# Machine-learning estimates for real and hypothetical materials (not calculations)

Compound	Space group	Case	Theory	Ionization potential (IP) [eV]
LaMoReO7	C2	(001) surface	ML-r²SCAN+U+rVV10	5.96
Al3 C1 Ge1 N3(010) surface	Pm, #6	-	ML-r²SCAN+rVV10	5.29